Surrogate-model predictions

Calculations on I41/amd CaCrO4(100) on R-3m YOF(0001) with surrogate r2SCAN+rVV10 yield a work per unit area to separate the interface into two free surfaces of 0.77 J m⁻².

With surrogate r2SCAN+rVV10, we obtain for a film of Cr₃C (010) on Cu₂ZnGeSe₄ (101) (remark: this method failed a lab check: work of separation) a work per unit area to separate the interface into two free surfaces of 3.6 J m⁻².

Calculations on a film of InGa₃N₄ (010) [wurtzite (11-20)] on MgSe (100) with surrogate r2SCAN+rVV10 yield a work per unit area to separate the interface into two free surfaces of 1.94 J m⁻².

Calculations on Pm-3m HfRu(110) on P21/c La2Si2O7(011) with surrogate r2SCAN+rVV10 (remark: this method failed a lab check: work of separation) yield a work per unit area to separate the interface into two free surfaces of 1.34 J m⁻².

Calculations on Pm-3m FeNi3(100) on P63/mmc Ho(0001) with surrogate r2SCAN+rVV10 yield a work per unit area to separate the interface into two free surfaces of 4.01 J m⁻².

With surrogate r2SCAN+rVV10, we obtain for a film of Cr₅B₃ (101) on RbF (100) (remark: this method failed a lab check: work of separation) a work per unit area to separate the interface into two free surfaces of 0.64 J m⁻².

With surrogate r2SCAN+rVV10, we obtain for I-42d CdSnAs2(110) on Fm-3m GeTe(110) a work per unit area to separate the interface into two free surfaces of 0.75 J m⁻².

With surrogate r2SCAN+rVV10, we obtain for a film of YCuS₂ (001) on MgAl₂Se₄ (0001) a work per unit area to separate the interface into two free surfaces of 0.3 J m⁻².

Calculations on a film of IrO₂ (100) on PtIn₂ (111) with surrogate r2SCAN+rVV10 yield a work per unit area to separate the interface into two free surfaces of 1.69 J m⁻².

Calculations on a film of Au (100) on PrMg₂ (100) with surrogate r2SCAN+rVV10 yield a work per unit area to separate the interface into two free surfaces of 2.97 J m⁻².

With surrogate r2SCAN+rVV10, we obtain for a film of MnAl (001) on CaZn₂As₂ (0001) (remark: this method failed a lab check: work of separation) a work per unit area to separate the interface into two free surfaces of 1.98 J m⁻².

With surrogate r2SCAN+rVV10, we obtain for a film of Ba₄Sb₂O (001) on AlGaN₂ (100) [wurtzite (11-20)] a work per unit area to separate the interface into two free surfaces of 1.06 J m⁻².